AsBa$_2$Li$_2$Sb [P$\bar{6}$m2]
functional: ML-HSE06
estimated bandgap energy: 1.28 eV

amorphous Ta$_{0.6}$Zr$_{0.28}$Hf$_{0.12}$O$_x$
functional: ML-r²SCAN+rVV10
remark: a learned potential made the glass
formation energy per atom (E$_{form}$): -3.27 eV/atom

PbSn0.5Ti0.5O3/PbSnO3 on SrTiO3(001)
functional: an ML model of a dielectric-dependent hybrid+SOC
remark: this method failed a lab check
barrier height for holes going from PbSn$_{0.5}$Ti$_{0.5}$O$_3$ to PbSnO$_3$: 0.31 eV

GaRhTe$_4$ [P2/c], neutral missing Ga atom, Ga-rich growth conditions
functional: ML-r²SCAN+rVV10
formation enthalpy: 1.78 eV

C$_{13}$H$_{15}$NO$_6$ [P$\bar{1}$]
functional: ML-HSE06
estimated bandgap energy: 3.54 eV

Al$_{0.1875}$In$_{0.8125}$P/Al$_{0.875}$In$_{0.125}$Sb interface (substrate: InP(001))
functional: ML-HSE06+SOC
remark: this method failed a lab check
barrier height for holes going from In$_{0.8125}$Al$_{0.1875}$P to In$_{0.125}$Al$_{0.875}$Sb: -1.04 eV

AgBiCuF6 [C2/c]
functional: ML-GW (G0W0 from r²SCAN)
estimated bandgap energy: 3.47 eV

HO$_6$P$_2$Rb [C2/c], neutral missing O atom, O-rich growth conditions
functional: ML-HSE06
formation enthalpy: 3.48 eV

Hf$_2$NiRu$_8$Sb$_5$ [I422]
functional: ML-r2SCAN
estimated bandgap energy: 0.00 eV

GaInMgS$_4$ [P4$_1$22], (112)-oriented surface
functional: ML-r²SCAN+rVV10
ionization energy: 6.28 eV

O$_4$PtSr$_2$ [Pbam]
functional: ML-r2SCAN
remark: without LO-TO splitting
highest optical phonon frequency at Γ: 574 1/cm

amorphous Ge–As–Sb–S (14 at.% Ge, 36 at.% As, 17 at.% Sb and 33 at.% S)
functional: ML-r²SCAN+D3
remark: a learned potential made the glass
formation energy per atom (ΔE$_f$): -0.04 eV/atom

amorphous Al$_{0.62}$Mg$_{0.18}$La$_{0.1}$Si$_{0.1}$O$_x$
functional: ML-r2SCAN
remark: a learned potential made the glass
estimated electronic gap counting tail states: 4.08 eV

SnSbH6N2F9 [P21]
functional: ML-r2SCAN
bulk modulus: 19.0 GPa

BaO$_9$Ti$_4$ [Pmmn], substitutional N impurity at the O site
functional: ML-r²SCAN with HSE06 band edges
remark: further charges may be stable
(+/0) level relative to the valence band maximum: 1.38 eV

amorphous Ti24Te53Sn23
functional: ML-r2SCAN
remark: a learned potential made the glass
static relative permittivity ε$_r$: 31.7

HfScH$_7$C$_{11}$N$_{10}$ [P$\bar{1}$], substitutional Co impurity at the C site
functional: ML-r²SCAN with HSE06 band edges
remark: further charges may be stable
(+/0) level relative to the valence band maximum: 0.99 eV

amorphous Ge21As23Ga11Se26Te19
functional: ML-r²SCAN+D3
remark: a learned potential made the glass
estimated energy gap excluding band tails: 1.30 eV

In$_{0.75}$Ga$_{0.25}$As$_{0.4375}$P$_{0.1875}$Sb$_{0.375}$/Cd$_{0.9375}$Zn$_{0.0625}$Se interface (substrate: ZnTe(001))
functional: ML-HSE06+SOC
remark: this method failed a lab check
barrier height for holes going from In$_{0.75}$Ga$_{0.25}$As$_{0.4375}$P$_{0.1875}$Sb$_{0.375}$ to Zn$_{0.0625}$Cd$_{0.9375}$Se: 1.09 eV

BaRhAl9 [P63/mmc]
functional: ML-r2SCAN
estimated bandgap energy: 0.00 eV

Tl2ThS3 [P4212]
functional: ML-HSE06
electronic part of the relative permittivity (ε$_{el}$): 6.87

Co21Tl2Si6 [Fm-3m], (110) surface
functional: ML-BEEF-vdW, on RPBE's structures
S adsorption energy (BEEF-vdW): -2.19 eV

Cs$_3$MnO$_4$ [P2$_1$/c]
functional: ML-r²SCAN+U
E$_f$: -1.77 eV/atom

MnInN2 [Cmcm], neutral N vacancy, N-rich
functional: ML-r2SCAN
formation enthalpy: 0.50 eV